These calculated values have been blurred a little, so none is exact

{"compound": "C", "space_group": "Fd-3m", "system": "B_C substitutional defect next to one B atom in place of a host C atom", "method": "approximate HSE06", "ε(0/-1) above the valence band maximum [eV]": 1.06}